Q: What does ML-DFT-HSE06 give for an Ir atom occupying a Zn lattice site (IrZn) in ordered Cd0.8Zn0.2Te (R3m, No. 160) (remark: further charges may be stable)?
A: The (0/−) acceptor level above the valence band is 1.12 eV.

Task: estimate the ML-DD-RSH-CAM result for an Al atom occupying a Ge lattice site (AlGe) in orthorhombic Ag8GeS6 (remark: further charges may be stable).
Answer: (0/−) acceptor level above the valence band 0.10 eV

Task: estimate the ML-DFT-HSE06 result for a Sn-on-S antisite (SnS) in Pd2SnS6 (C2/m, No. 12) (remark: further charges may be stable).
Answer: (0/−) acceptor level above the valence band 0.93 eV

Q: What does ML-DFT-HSE06 give for a C atom occupying an As lattice site (CAs) in RbGe3As3 (Pnma, No. 62) (remark: further charges may be stable)?
A: The (0/−) acceptor level above the valence band is 0.13 eV.

Q: What does ML-r2SCAN with HSE06 band edges give for a Li atom occupying a Sr lattice site (LiSr) in Sr2In2O5 (Ima2, No. 46) (remark: further charges may be stable)?
A: The (0/−) acceptor level above the valence band is 0.36 eV.

Task: estimate the ML-DFT-HSE06 result for Zr on La's site in SrLaAgSe2S (Cmcm) (remark: further charges may be stable).
Answer: (0/−) acceptor level above the valence band 2.24 eV

Task: estimate the ML-DFT-HSE06 result for Mg on Li's site in LiCdBS3 (Cc) (remark: further charges may be stable).
Answer: (0/−) acceptor level above the valence band 3.33 eV

Task: estimate the ML-DFT-HSE06 result for a Pm atom occupying a K lattice site (PmK) in KTb2CuSe4 (Cmcm, No. 63) (remark: further charges may be stable; 4f levels left out).
Answer: (0/−) acceptor level above the valence band 2.04 eV

Q: What does ML-DFT-r2SCAN give for a N atom occupying an O lattice site (NO) in GeO2 (P4_2/mnm, No. 136) (remark: further charges may be stable)?
A: The (0/−) acceptor level above the valence band is 2.26 eV.

Q: What does ML-DFT-HSE06 give for an In vacancy (VIn) in NaCu7In8S16 (I-4, No. 82) (remark: further charges may be stable)?
A: The (0/−) acceptor level above the valence band is 0.28 eV.

Task: estimate the ML-r2SCAN with HSE06 band edges result for a Cr vacancy (VCr) in MoCr11Si24 (F222, No. 22) (remark: further charges may be stable).
Answer: (0/−) acceptor level above the valence band 0.49 eV

Task: estimate the ML-DD-RSH-CAM result for a Li atom occupying a Mg lattice site (LiMg) in ordered Mg0.8Cd0.2S (I-4m2, No. 119) (remark: further charges may be stable).
Answer: (0/−) acceptor level above the valence band 1.40 eV

Task: estimate the ML-DFT-HSE06 result for a N atom occupying an O lattice site (NO) in CaSO4 (Cmcm, No. 63) (remark: further charges may be stable).
Answer: (0/−) acceptor level above the valence band 3.08 eV

Q: What does ML-DFT-HSE06 give for a N atom occupying a Te lattice site (NTe) in MgTe2 (Pa-3, No. 205) (remark: further charges may be stable)?
A: The (0/−) acceptor level above the valence band is 0.06 eV.

Task: estimate the ML-DFT-HSE06 result for P on S's site in NbS3 (P-1) (remark: further charges may be stable).
Answer: (0/−) acceptor level above the valence band 0.93 eV

Q: What does ML-r2SCAN+rVV10 with HSE06 band edges give for N on Se's site in GeSe2 (P21/c) (remark: further charges may be stable)?
A: The (0/−) acceptor level above the valence band is 0.84 eV.

Q: What does ML-DFT-HSE06 give for a Se-on-Y antisite (SeY) in Cs2LaYSe4 (P2/m, No. 10) (remark: further charges may be stable)?
A: The (0/−) acceptor level above the valence band is 1.18 eV.

Q: What does ML-DFT-HSE06 give for an Al atom occupying a Ge lattice site (AlGe) in CaGeTe2 (Pmn2_1, No. 31) (remark: further charges may be stable)?
A: The (0/−) acceptor level above the valence band is 0.94 eV.

Task: estimate the ML-r2SCAN+rVV10 with HSE06 band edges result for a Sb atom occupying a Se lattice site (SbSe) in As2Se3 (P2_1/c, No. 14) (remark: further charges may be stable).
Answer: (0/−) acceptor level above the valence band 0.95 eV

Q: What does ML-DFT-HSE06 give for a Cl atom occupying an O lattice site (ClO) in Zn2WO4 (C2/c, No. 15) (remark: further charges may be stable)?
A: The (0/−) acceptor level above the valence band is 1.06 eV.

Task: estimate the ML-r2SCAN with HSE06 band edges result for a P vacancy (VP) in CdGaPS (R3m, No. 160) (remark: further charges may be stable).
Answer: (0/−) acceptor level above the valence band 1.44 eV

Task: estimate the ML-DFT-HSE06 result for an O vacancy (VO) in InRhO3 perovskite (remark: further charges may be stable).
Answer: (0/−) acceptor level above the valence band 1.50 eV

Task: estimate the ML-DFT-HSE06 result for a C atom occupying a N lattice site (CN) in Sr2FeN2 (C2/m, No. 12) (remark: further charges may be stable).
Answer: (0/−) acceptor level above the valence band 0.97 eV

Q: What does ML-DD-RSH-CAM give for a Li atom occupying a Ca lattice site (LiCa) in Ca4YO(BO3)3 (Cm, No. 8) (remark: further charges may be stable)?
A: The (0/−) acceptor level above the valence band is 2.38 eV.